Surrogate-model predictions (not simulated directly)

Ti-Al-Ni compound Ti$_{5}$AlNi$_{5}$ (P4/mmm), (001) facet
functional: ML-r2SCAN
E$_{surf}$: 2.21 J/m2

tungsten aluminum boride W$_{2}$AlB$_{2}$ (P4/mbm), (201) facet
functional: ML-r2SCAN
E$_{surf}$: 2.50 J/m2

SmAu2Zn3 (P6/mmm), (10-10) surface
functional: ML-r2SCAN
E$_{surf}$: 1.17 J/m2

In-Cu-Zn compound In$_{2}$CuZn$_{3}$ (P6$_{3}$/mmc), (10$\bar{1}$0) facet
functional: ML-r2SCAN
E$_{surf}$: 0.69 J/m2

Zr-Ti-Al compound ZrTiAl$_{2}$ (P4/mmm), (114) facet
functional: ML-r2SCAN
E$_{surf}$: 1.80 J/m2

(20$\bar{2}$1) Nb$_{4}$NBi$_{3}$ surface (P6$_{3}$/mmc)
functional: ML-r2SCAN
E$_{surf}$: 0.78 J/m2

(110) Y$_{7}$Nb$_{8}$AsO$_{32}$ surface (I$\bar{4}$)
functional: ML-r2SCAN
E$_{surf}$: 1.14 J/m2

lithium niobium oxide Li$_{2}$Nb$_{4}$O$_{11}$ (C2/c), (001) facet
functional: ML-r2SCAN
E$_{surf}$: 0.81 J/m2

Ta-Re-Ti-Pd compound Ta$_{2}$Re$_{3}$TiPd$_{2}$ (Pn$\bar{3}$m), (111) facet
functional: ML-r2SCAN
E$_{surf}$: 2.62 J/m2

Nb2MoO7 (C2/c), (10-1) surface
functional: ML-r²SCAN+rVV10
E$_{surf}$: 1.17 J/m2

Ti3Rh2Pd3 (P-62m), (20-21) surface
functional: ML-r2SCAN
E$_{surf}$: 1.99 J/m2

Sr-Pd-In compound Sr$_{2}$PdIn$_{6}$ (P$\bar{3}$m1), (10$\bar{1}$4) facet
functional: ML-r2SCAN
E$_{surf}$: 0.61 J/m2